These calculated values have been blurred a little, so none is exact

| compound | space group | case | theory | remark | result |
|---|---|---|---|---|---|
| β-Si3N4 | - | phosphorus substituting for silicon beside boron in place of one silicon atom | approximate HSE06 | - | binding energy for B_Si(-1) + P_Si(-1) → B_Si–P_Si(-2) -0.05 eV |
| HfZrO4 | Pc | complex of F replacing an O atom and La on the Zr site, an ordered alloy | approximate HSE06 | F_O–La_Zr(-2) has rearranged away from the named sites; the host may rearrange around F_O–La_Zr(-2) | binding energy (positive if they attract) (F_O(-1) + La_Zr(-1) → F_O–La_Zr(-2)) -0.04 eV |
| cubic InP | F-43m | O substituting for P next to Si on the In site | approximate HSE06 | - | energy lowering upon pairing, O_P(0) + Si_In(+1) + e⁻ → O_P–Si_In(0) 1.28 eV |
| zinc-blende GaAs | - | Zn on Ga's site next to Zn on Ga's site | approximate HSE06 | - | binding energy for E_F pinned at the valence band's top 0.03 eV |
| diamond cubic Si | Fd-3m | As_Si-Ga_Si pair | approximate HSE06 | - | binding energy (positive if they attract) (As_Si(+1) + Ga_Si(-1) → As_Si–Ga_Si(0)) 1.08 eV |
| ZrSiO4 | I41/amd | nearest-neighbor pair of Y at a Zr site and a N atom occupying an O site | approximate HSE06 | - | pair binding energy at total charge -1 -0.32 eV |
| α-Al2O3 | R-3c | Ti on the Al site beside C replacing an O atom | approximate HSE06 | C_O–Ti_Al(+7) may not be converged; the host may rearrange around C_O–Ti_Al(+7); C_O(+6) may not be converged | binding energy when E_F lies at the valence band's top -2.18 eV |
| fluorite CaF2 | - | O on F's site next to a vacancy of F | approximate HSE06 | - | binding energy (positive if they attract) (O_F(-1) + v_F(0) → O_F–v_F(-1)) -0.31 eV |
| monoclinic HfO2 | - | Nb_Hf-V_O complex | approximate HSE06 | - | energy released by the reaction Nb_Hf(0) + v_O(+1) → Nb_Hf–v_O(+1) 0.35 eV |
| wurtzite GaN | P63mc | Sc on Ga's site next to interstitial Be | approximate HSE06 | - | binding energy (positive if they attract) (Fermi level at mid-gap) 0.54 eV |
| bixbyite Y2O3 | - | F at an O site beside Ca at an Y site | approximate HSE06 | a level of Ca_Y–F_O(-1) may be missing | binding energy (positive if they attract) (Ca_Y(-1) + F_O(0) → Ca_Y–F_O(-1)) -0.03 eV |
| 4H-SiC | - | Be_Si substitutional defect as a nearest neighbour of one Ga atom in place of a host Si atom | approximate HSE06 | - | complex binding energy with E_F at mid-gap -0.98 eV |
| beta-Ga2O3 | - | C on O's site next to Zn on Ga's site | approximate HSE06 | - | binding energy for C_O(0) + Zn_Ga(-1) → C_O–Zn_Ga(-1) -0.17 eV |
| Cu2O | Pn-3m | single O vacancy in the first coordination shell of the Zn_Cu substitutional defect | approximate HSE06 | - | reaction energy gain for Zn_Cu(-1) + v_O(0) → Zn_Cu–v_O(-1) 0.08 eV |
| bulk 2H-WS2 | - | Ta on the W site next to a W vacancy | approximate HSE06 | - | binding energy of the pair in charge state -1 0.26 eV |
| bulk 2H-MoS2 | - | O at a site normally held by S adjacent to the Ti-on-Mo substitution | approximate HSE06 | - | binding energy of the complex formed via O_S(0) + Ti_Mo(0) → O_S–Ti_Mo(0) 0.78 eV |